ML estimates for real and hypothetical materials (not simulated directly).

When Ba3Li2Pb5 in Immm, no. 71 is calculated with ML-DFT (r2SCAN), the plasma frequency is 2.53 eV.
We ran ML-DFT (r2SCAN) on MgPd9V2 in P4/mmm, no. 123 and found that its plasma frequency is 3.05 eV.
We ran ML-DFT (r2SCAN) on MgMn2Rh3 in P4/mmm and found that its plasma frequency is 4.27 eV.
We ran ML-r2SCAN+rVV10 on Bi3Sb12Sn10Y4 in P-3m1, no. 164 and found that its plasma frequency is 2.34 eV.